# Output of a DFT surrogate for materials that may not exist

At the ML-r²SCAN+rVV10 level, Ca4TiN4 [P42/nmc] shows a hole eff. mass of 2.27 m_e.
According to ML-DFT (r2SCAN), Mg2VO4 [I41/amd] has a hole eff. mass of 5.8 m_e.
At the ML-DFT (r2SCAN) level, TlAg3Te3Au2S9 [P21/m] shows a hole eff. mass of 1.01 m_e.
At the ML-r²SCAN+U level, orthorhombic Y2NiSiO6 [Pnma] shows a hole eff. mass of 5.1 m_e.
According to ML-DFT (r2SCAN), LiScZrSe4 [Imma] has a hole eff. mass of 0.61 m_e.
At the ML-HSE06 with spin-orbit coupling where it matters, averaged at 300 K, over all directions level, monoclinic Ga2GeSe4 [C2/m] shows an avg. mh* at the HSE06 level of 0.298 m_e.
At the ML-DFT (r2SCAN) level, CuMn6O13 [P-1] shows a hole eff. mass of 8.9 m_e.
According to ML-DFT (r2SCAN), Zn4GeS6 [Cc] has a hole eff. mass of 1.02 m_e.
At the ML-r²SCAN+rVV10 level, Li8Sn4Te3SeS8 [Imm2] shows a hole eff. mass of 1.07 m_e.
According to ML-r²SCAN+U+rVV10, orthorhombic Np7TiHg7RhCl34 [Pmm2] has a hole eff. mass of 7.7 m_e.
At the ML-r²SCAN+rVV10 level, orthorhombic ThI2N [Cmcm] shows a hole eff. mass of 0.88 m_e.
At the ML-DFT (r2SCAN) level, cubic SrPtF6 [Fm-3m] shows a hole eff. mass of 7.3 m_e.